Estimates for ideal, clean interfaces

{"compound": "TiGa3(112) (I4/mmm)/WS2(0001) (P63/mmc)", "method": "surrogate r2SCAN+rVV10", "remark": "this method failed a lab check: work of separation", "work of separation (WoS) [J m⁻²]": 0.5}
{"compound": "Pa-3 PdAs2(100) on I4/mmm Y2BiO2(001)", "method": "surrogate r2SCAN+rVV10", "work of separation (WoS) [J m⁻²]": 2.7}
{"compound": "Pt(111) (Fm-3m)/IrGe(001) (Pnma)", "method": "surrogate r2SCAN+rVV10", "work of separation (WoS) [J m⁻²]": 3.3}
{"compound": "Ni3Si(110) (Pm-3m)/MgSb2O6(101) (P42/mnm)", "method": "surrogate r2SCAN+rVV10", "remark": "this method failed a lab check: work of separation", "work of separation (WoS) [J m⁻²]": 2}
{"compound": "MoTe2(0001) (P63/mmc)/KLaS2(10-14) (R-3m)", "method": "surrogate r2SCAN+rVV10", "work of separation (WoS) [J m⁻²]": 0.3}
{"compound": "Nb3S4(11-20) (P63/m)/SrPd5(10-10) (P6/mmm)", "method": "surrogate r2SCAN+rVV10", "work of separation (WoS) [J m⁻²]": 1.9}
{"compound": "Pnnm Pd2B(110) on Pm-3m SrTiO3(110)", "method": "surrogate r2SCAN+rVV10", "remark": "this method failed a lab check: work of separation", "work of separation (WoS) [J m⁻²]": 1}
{"compound": "P4/mmm PdHg(101) on P63/mmc Mo2GaC(0001)", "method": "surrogate r2SCAN+rVV10", "work of separation (WoS) [J m⁻²]": 3.4}
{"compound": "Cmcm CaAg(001) on P6/mmm LaCu2(10-11)", "method": "surrogate r2SCAN+rVV10", "work of separation (WoS) [J m⁻²]": 1.6}
{"compound": "R-3m Pt2Te3(0001) on P42/mnm MoO2(001)", "method": "surrogate r2SCAN+rVV10", "work of separation (WoS) [J m⁻²]": 0.9}
{"compound": "V3S(110) (I-42m)/Mo2B(101) (I4/mcm)", "method": "surrogate r2SCAN+rVV10", "work of separation (WoS) [J m⁻²]": 4.5}
{"compound": "MoB2(10-14) (R-3m)/Ni2B(101) (I4/mcm)", "method": "surrogate r2SCAN+rVV10", "work of separation (WoS) [J m⁻²]": 4}
{"compound": "WC(10-10) (P-6m2)/MgAl2Se4(0001) (R-3m)", "method": "surrogate r2SCAN+rVV10", "remark": "this method failed a lab check: work of separation", "work of separation (WoS) [J m⁻²]": 0.5}
{"compound": "F-43m AlSb(110) on P-62m NaO(10-10)", "method": "surrogate r2SCAN+rVV10", "work of separation (WoS) [J m⁻²]": 1.6}
{"compound": "ZrTe3(10-1) (P21/m)/WP2(111) (Cmc21)", "method": "surrogate r2SCAN+rVV10", "work of separation (WoS) [J m⁻²]": 1.1}
{"compound": "Fe2B(001) (I4/mcm)/Nb3Te4(10-10) (P63/m)", "method": "surrogate r2SCAN+rVV10", "work of separation (WoS) [J m⁻²]": 2.4}
{"compound": "LaPt2(111) (Fd-3m)/Pd5B2(100) (C2/c)", "method": "surrogate r2SCAN+rVV10", "work of separation (WoS) [J m⁻²]": 3.5}
{"compound": "MoP2(021) (Cmc21)/Y2C(0001) (R-3m)", "method": "surrogate r2SCAN+rVV10", "work of separation (WoS) [J m⁻²]": 2.6}
{"compound": "AlB2(10-11) (P6/mmm)/SrCl2(111) (Fm-3m)", "method": "surrogate r2SCAN+rVV10", "remark": "this method failed a lab check: work of separation", "work of separation (WoS) [J m⁻²]": 0.4}
{"compound": "NaO(10-10) (P-62m)/MgRh2O4(110) (Fd-3m)", "method": "surrogate r2SCAN+rVV10", "work of separation (WoS) [J m⁻²]": 1.9}
{"compound": "Ni2B(101) (I4/mcm)/PrCuS2(001) (P21/c)", "method": "surrogate r2SCAN+rVV10", "remark": "this method failed a lab check: work of separation", "work of separation (WoS) [J m⁻²]": 1.8}
{"compound": "Bi4Se3(0001) (R-3m)/WC(10-11) (P-6m2)", "method": "surrogate r2SCAN+rVV10", "work of separation (WoS) [J m⁻²]": 2.1}
{"compound": "Ce(001) coating on V-terminated V3Si(001)", "method": "surrogate r2SCAN+rVV10", "remark": "this method has passed no lab check, and failed one on pairs that react", "interfacial cleavage energy [J m⁻²]": 3.1}
{"compound": "Zr(0001) (P63/mmc)/SrMnO3(111) (Pm-3m)", "method": "surrogate r2SCAN+rVV10", "remark": "this method failed a lab check: work of separation", "work of separation (WoS) [J m⁻²]": 4.6}